crystal	symmetry	system	theory	ionization potential [eV]
RbCdAs(001) surface	Pbca	-	ML-r²SCAN	1.83
Cs₂ReO₃Br₃(100) surface	Pnma	from the bulk band edges	ML-r²SCAN+rVV10	6.10